# Approximate values from a learned model for known or invented materials (not calculations)

BaGa2Si2O8 in P21/c by ML-DFT-r2SCAN → effective hole mass 18.5 m_0
Tl2O2Se in R3 by ML-DFT-r2SCAN → effective hole mass 1.64 m_0
SrTi10Mn3C4O30 in P-1 by ML-r2SCAN+U → effective hole mass 23.8 m_0
LiCaNbSe4 in P21/m by ML-r2SCAN+rVV10 → effective hole mass 0.93 m_0
Sr5As4 in Cmce by ML-r2SCAN+rVV10 → effective hole mass 0.70 m_0
BaCa2MoO6 in P41 by ML-DFT-r2SCAN → effective hole mass 8.0 m_0
Sc2Ga4GeSb8Te13 in I-42m by ML-r2SCAN+rVV10 → effective hole mass 0.34 m_0
N11H6O4 in P-1 by ML-r2SCAN+rVV10 → effective hole mass 13.6 m_0
Pb5Cu(TeO3)4Br4 in C2/c by ML-DFT-r2SCAN → effective hole mass 11.7 m_0
C12H8IBrO2 in Fdd2 by ML-r2SCAN+rVV10 → effective hole mass 6.5 m_0
LaSbO4 in P21/c by ML-DFT-r2SCAN → effective hole mass 4.2 m_0
H21C27NO4F3 in Pm by ML-r2SCAN+rVV10 → effective hole mass 5.9 m_0